Learned estimates of DFT results for known or invented materials (not simulated directly).

At the ML-r²SCAN+rVV10 level, amorphous W at 2.554 g/cm³ (remark: a learned potential made the glass) shows a Young's modulus of 295 GPa.
At the ML-r²SCAN+U level, Mn2SnO4 (Pnma) shows an electron effective mass m* of 0.34 m_e.